Estimated by a model fitted to DFT

[ML-r2SCAN+rVV10] NaRhO2(0001) [R-3m]/InGaP2(112) [P-4m2] [zincblende (110)] interface: ideal work of separation = 0.6 J m⁻²